Surrogate-model predictions

β-Ga2O3, Zr at a Ga site beside I at an O site | ML-HSE06 | binding energy evaluated at the conduction band's bottom -0.68 eV
InGaAs2, 0 state of Si_As + V_As complex, ordered zinc-blende | surrogate HSE06 | migration enthalpy 2.39 eV
zinc-blende InP in F-43m, nearest-neighbour configuration of an interstitial K atom and Ge substituting for In | estimated HSE06 (remark: shallow levels aren't counted) | (+2/0) level measured from the valence band maximum 1.33 eV
garnet Y3Al5O12, Sb on interstitial sites with charge -1 | ML-r2SCAN | kinetic barrier to long-range diffusion 0.63 eV
rhombohedral LiTaO₃, interstitial vanadium diffusion, +5 charge state | estimated DFT-r2SCAN | migration barrier 3.06 eV
ZnTe in F-43m, Lu on interstitial sites in the +3 charge state, zinc-blende | estimated HSE06 | migration energy 1.39 eV
fluorite CaF2, Hf_Ca substitution next to yttrium substituting for calcium | ML-HSE06 | energy lowering upon pairing, Hf_Ca(+1) + Y_Ca(+1) → Hf_Ca–Y_Ca(+2) -0.14 eV
cubic GaAs, complex of a Ga atom occupying an As site and interstitial Cl | ML-HSE06 | association energy for Ga_As(-2) + Cl_i(+1) → Ga_As–Cl_i(-1) 1.49 eV
β-Si3N4, complex of interstitial Li and the H interstitial at nearest-neighbour separation | ML-predicted HSE06 | complex binding energy, H_i(+1) + Li_i(+1) → H_i–Li_i(+2) -0.59 eV
HfO2 in Pca21, Ag on Hf's site next to Mn on Hf's site | ML-predicted HSE06 (remark: shallow levels aren't counted) | (+1/0) level measured from the valence band maximum 0.83 eV
Ge in Fd-3m, +1 state of Ge-site W with an adjacent Ge vacancy, diamond-cubic | ML-estimated HSE06 | migration barrier 1.67 eV
zinc-blende GaP in F-43m, single Na interstitial in the first coordination shell of a single F atom replacing P | ML-HSE06 (remark: shallow levels aren't counted) | ε(+2/+1) referenced to the valence band edge 0.55 eV
hexagonal La2O3, P occupying one La site as a nearest neighbour of the Sn-on-La substitution | ML-estimated HSE06 (remark: shallow levels aren't counted) | energy of the +1/-1 transition below the conduction band bottom 1.47 eV
rock-salt MgO, extra F atom between lattice sites next to a single B atom replacing Mg | ML-estimated HSE06 | fixed-charge binding energy for B_Mg(+1) + F_i(0) → B_Mg–F_i(+1) 1.24 eV
orthorhombic Si2N2O, substitutional W on the Si site in the first coordination shell of the F_O substitutional defect | ML-HSE06 | binding energy with pair and constituents neutral 1.99 eV
α-Al2O3, tin substituting for aluminum paired with a F_i interstitial | estimated HSE06 (remark: shallow levels aren't counted) | transition level above valence band (+1/0) 1.25 eV